Estimates, from a fitted model

For each compound: ML-estimated second-order elastic constant C12 [gigapascals]; ML-estimated average atomic volume [Å³ per atom]
Hf0.82Y0.18O1.909: 119, 11.93